# Output of a DFT surrogate (not calculations)

Calculations on RbNpCl6 (Pnnm) with ML-r²SCAN+rVV10 yield an electron effective mass of 11.7 m_e. With an ML model of the study of a defect (r²SCAN, against HSE06's band edges), we obtain for a Sb atom occupying a Te lattice site ($\mathrm{Sb_{Te}}$) in zinc-blende beryllium telluride (remark: further charges may be stable) a defect's formation energy in mid-gap, under the growth that favours it of 0.41 eV. With ML-DFT-r2SCAN, we obtain for Ti$_{2}$AgAl$_{3}$ intermetallic (R$\bar{3}$m, rhombohedral) a predicted band gap of 0.00 eV. With ML-r²SCAN+rVV10, we obtain for an isolated W solute atom in cobalt metal (R$\bar{3}$m, rhombohedral) a heat of solution from its element of 0.64 eV. With ML-DFT-r2SCAN, we obtain for LaSc$_{5}$In$_{6}$ intermetallic (Immm, orthorhombic) a shear modulus of 29.0 GPa. Calculations on a-Se$_{0.79}$S$_{0.09}$As$_{0.07}$Ge$_{0.05}$ with ML-r²SCAN+D3 (remark: a learned potential made the glass) yield a predicted gap without tail states of 1.69 eV. Calculations on a Ca$_{0.5}$Pb$_{0.5}$Zr$_{0.5}$Hf$_{0.5}$O$_{3}$/KTa$_{0.5}$Nb$_{0.5}$O$_{3}$ heterostructure (substrate: Ca$_{0.5}$Pb$_{0.5}$Zr$_{0.5}$Hf$_{0.5}$O$_{3}$(001)) with an ML model of a dielectric-dependent hybrid with spin–orbit coupling (remark: this method failed a lab check) yield an electron barrier from the first layer into the second of -2.19 eV. With ML-r²SCAN and HSE06, we obtain for Ra$_{2}$BRuO$_{6}$ (C2/m, monoclinic) a static dielectric constant of 17.3.